Predictions of a model fitted to DFT for known or invented materials

Task: estimate the ML-r2SCAN result for the (110) face of cubic La-Pb-In compound LaPb$_{3}$In$_{4}$ [Pm$\bar{3}$n, #223].
Answer: scalar surface stress ½ Tr f (positive if tensile) 0.70 N/m

Q: What does ML-r2SCAN give for tetragonal Ti-V-Sn-Mo compound Ti$_{3}$VSn$_{3}$Mo$_{5}$ [P4/mmm, #123]?
A: The net magnetization is 0.001 μ_B/atom.

Task: estimate the ML-r2SCAN+rVV10 result for orthorhombic indium aluminum arsenide (In$_{4}$AlAs$_{5}$) [Pna2$_{1}$, #33].
Answer: estimated lowest direct bandgap 0.56 eV

Q: What does ML-r2SCAN give for Fe3Pd2Au [C2/m]?
A: The Fermi-level spin polarization magnitude is 56.8 %.